Predictions of a model fitted to DFT for real and hypothetical materials (not calculations):

Crystal  Symmetry  Functional  Result
ZnTiO3  P-1  ML-HSEsol  high-frequency dielectric constant 3.8
CaNa2S2  P-3m1  ML-GW (G0W0@HSE06)  estimated E_g 5.3 eV